β-Al0.75In0.5Ga0.75O3–β-Ga2O3 heterointerface on a (010) β-Al0.25Ga1.75O3 substrate / an ML model of a dielectric-dependent hybrid+SOC (remark: this method failed a lab check) / conduction band offset Ec(β-Ga2O3) − Ec(β-Al0.75In0.5Ga0.75O3) 0.1 eV
β-Al1.25In0.5Ga0.25O3–β-Al0.25In0.25Ga1.5O3 heterointerface on a (010) β-Ga2O3 substrate / an ML model of a dielectric-dependent hybrid+SOC (remark: this method failed a lab check) / conduction band offset Ec(β-Al0.25In0.25Ga1.5O3) − Ec(β-Al1.25In0.5Ga0.25O3) -0.4 eV
K0.5Na0.5Nb0.5Sb0.5O3–CaSnO3 heterointerface on a (001) SrZr0.25Hf0.75O3 substrate / an ML model of a dielectric-dependent hybrid+SOC (remark: this method failed a lab check) / conduction band offset Ec(CaSnO3) − Ec(K0.5Na0.5Nb0.5Sb0.5O3) -0.1 eV
Ca0.5Pb0.5Zr0.5Hf0.5O3–La0.5Bi0.5Al0.25Sc0.75O3 heterointerface on a (001) SrTiO3 substrate / an ML model of a dielectric-dependent hybrid+SOC (remark: this method failed a lab check) / conduction band offset Ec(La0.5Bi0.5Al0.25Sc0.75O3) − Ec(Ca0.5Pb0.5Zr0.5Hf0.5O3) -1.0 eV
β-Ga1.25Al0.75O3–β-Ga0.5Al1.5O3 heterointerface on a (−201) β-Al1.5In0.5O3 substrate / an ML model of a dielectric-dependent hybrid+SOC (remark: this method failed a lab check) / conduction band offset Ec(β-Al1.5Ga0.5O3) − Ec(β-Al0.75Ga1.25O3) 0.6 eV
SrTi0.5Hf0.5O3–KNbO3 heterointerface on a (001) SrTiO3 substrate / an ML model of a dielectric-dependent hybrid+SOC (remark: this method failed a lab check) / conduction band offset Ec(KNbO3) − Ec(SrHf0.5Ti0.5O3) -1.7 eV
BiYO3/BaZr0.5Sn0.5O3 on KTaO3(001) / an ML model of a dielectric-dependent hybrid+SOC (remark: this method failed a lab check) / conduction band offset Ec(BaZr0.5Sn0.5O3) − Ec(BiYO3) 1.5 eV
CaTi0.75Hf0.25O3–Ca0.5Sr0.5TiO3 heterointerface on a (001) SrSnO3 substrate / an ML model of a dielectric-dependent hybrid+SOC (remark: this method failed a lab check) / conduction band offset Ec(Sr0.5Ca0.5TiO3) − Ec(CaHf0.25Ti0.75O3) -0.2 eV
β-Ga1.5Al0.5O3–β-AlGa0.5In0.5O3 heterointerface on a (010) β-Ga2O3 substrate / an ML model of a dielectric-dependent hybrid+SOC (remark: this method failed a lab check) / conduction band offset Ec(β-AlIn0.5Ga0.5O3) − Ec(β-Al0.5Ga1.5O3) -0.4 eV
β-AlGa0.75In0.25O3–β-AlGaO3 heterointerface on a (−201) β-Al0.75Ga1.25O3 substrate / an ML model of a dielectric-dependent hybrid+SOC (remark: this method failed a lab check) / conduction band offset Ec(β-AlGaO3) − Ec(β-AlIn0.25Ga0.75O3) 0.2 eV
β-In0.25Al0.75GaO3–β-Al1.5In0.25Ga0.25O3 heterointerface on a (001) β-Al0.25In0.5Ga1.25O3 substrate / an ML model of a dielectric-dependent hybrid+SOC (remark: this method failed a lab check) / conduction band offset Ec(β-Al1.5In0.25Ga0.25O3) − Ec(β-Al0.75In0.25GaO3) 0.4 eV
Pb0.5Ca0.5SnO3–Sr0.5Ba0.5TiO3 heterointerface on a (001) LaAl0.5Sc0.5O3 substrate / an ML model of a dielectric-dependent hybrid+SOC (remark: this method failed a lab check) / conduction band offset Ec(Ba0.5Sr0.5TiO3) − Ec(Ca0.5Pb0.5SnO3) -0.7 eV
Ca0.5Pb0.5HfO3/Sr0.5Ca0.5ZrO3 on CaSnO3(001) / an ML model of a dielectric-dependent hybrid+SOC (remark: this method failed a lab check) / conduction band offset Ec(Sr0.5Ca0.5ZrO3) − Ec(Ca0.5Pb0.5HfO3) 0.1 eV
β-AlGaO3–β-Ga1.25Al0.75O3 heterointerface on a (010) β-Al0.25Ga1.75O3 substrate / an ML model of a dielectric-dependent hybrid+SOC (remark: this method failed a lab check) / conduction band offset Ec(β-Al0.75Ga1.25O3) − Ec(β-AlGaO3) -0.3 eV
NaSbO3–NaSb0.5Ta0.5O3 heterointerface on a (001) K0.5Na0.5TaO3 substrate / an ML model of a dielectric-dependent hybrid+SOC (remark: this method failed a lab check) / conduction band offset Ec(NaTa0.5Sb0.5O3) − Ec(NaSbO3) 2.1 eV
LaAlO3–K0.5Ag0.5Ta0.25Nb0.75O3 heterointerface on a (001) SrTiO3 substrate / an ML model of a dielectric-dependent hybrid+SOC (remark: this method failed a lab check) / conduction band offset Ec(K0.5Ag0.5Ta0.25Nb0.75O3) − Ec(LaAlO3) -2.3 eV
BiAlO3–SrZrO3 heterointerface on a (001) BiScO3 substrate / an ML model of a dielectric-dependent hybrid+SOC (remark: this method failed a lab check) / conduction band offset Ec(SrZrO3) − Ec(BiAlO3) 2.1 eV
BaTiO3–PbTi0.5Hf0.5O3 heterointerface on a (001) K0.5Na0.5NbO3 substrate / an ML model of a dielectric-dependent hybrid+SOC (remark: this method failed a lab check) / conduction band offset Ec(PbHf0.5Ti0.5O3) − Ec(BaTiO3) 0.7 eV
SrZrO3/La0.5Y0.5ScO3 on LaIn0.25Y0.75O3(001) / an ML model of a dielectric-dependent hybrid+SOC (remark: this method failed a lab check) / conduction band offset Ec(La0.5Y0.5ScO3) − Ec(SrZrO3) 0.7 eV
β-Al1.25In0.5Ga0.25O3–β-In0.5Al1.5O3 heterointerface on a (−201) β-Al0.75Ga1.25O3 substrate / an ML model of a dielectric-dependent hybrid+SOC (remark: this method failed a lab check) / conduction band offset Ec(β-Al1.5In0.5O3) − Ec(β-Al1.25In0.5Ga0.25O3) 0.4 eV
Ca0.5Sr0.5ZrO3–Na0.5K0.5NbO3 heterointerface on a (001) BaTiO3 substrate / an ML model of a dielectric-dependent hybrid+SOC (remark: this method failed a lab check) / conduction band offset Ec(K0.5Na0.5NbO3) − Ec(Sr0.5Ca0.5ZrO3) -2.5 eV
PbHfO3/LaGaO3 on PrScO3(001) / an ML model of a dielectric-dependent hybrid+SOC (remark: this method failed a lab check) / conduction band offset Ec(LaGaO3) − Ec(PbHfO3) 1.2 eV
Ba0.5Ca0.5Zr0.25Sn0.75O3–PbTi0.5Zr0.5O3 heterointerface on a (001) BaHf0.5Sn0.5O3 substrate / an ML model of a dielectric-dependent hybrid+SOC (remark: this method failed a lab check) / conduction band offset Ec(PbZr0.5Ti0.5O3) − Ec(Ba0.5Ca0.5Zr0.25Sn0.75O3) -0.2 eV
KSb0.5Ta0.5O3–YLu0.5Al0.5O3 heterointerface on a (001) PbSn0.5Ti0.5O3 substrate / an ML model of a dielectric-dependent hybrid+SOC (remark: this method failed a lab check) / conduction band offset Ec(YAl0.5Lu0.5O3) − Ec(KTa0.5Sb0.5O3) 2.2 eV